Estimates, from a fitted model

compound | ML-estimated band gap [eV]
V3CuO8 1.45
Mo3TeSe6.3I6O0.7 1.00
CsPb0.87Sn0.13I3 1.59
Ba2GaTe4 1.02
CuSbPbSe0.96S2.04 1.08
Sr1.97Ca0.03NiWO6 3.18
K2Ag2Sn0.75Ge0.25S4 2.54
Co1.97Zn0.03O3 1.47
AuPbSe2 0.61
SrSi2H6O8 6.98
Ba3InP3 1.07
ZnIn2Se3.75S0.25 1.91
Sn(IO3)2 3.63
Ba4.75Sr0.25P4O15 7.13
Na0.97Li0.03NbO3 3.47
AgGaS1.43Se0.57 2.42
Y4Ge3S6O6 3.44
SrCu1.94Tl0.06GeSe4 1.85
K2SeCl2O5 4.58
ZnZr2S5 1.88
CsZn2P3O10 6.26
Ge0.96Sn0.04Se 1.12
BaB66 1.36
Sr0.43Eu0.57TiO3 1.94